Estimated by a model fitted to DFT

surrogate HSE06 hybrid DFT gives a Cu interstitial adjacent to substitutional Al on the Hf site in monoclinic hafnium oxide an Eb (Fermi energy at the conduction band edge, positive = bound) of 0.47 eV.
ML-predicted r2SCAN meta-GGA predicts that vacancy-mediated In diffusion on the C sublattice in silicon carbide (SiC) [P6₃mc] (4H, doubly negative) has a migration barrier of 4.87 eV.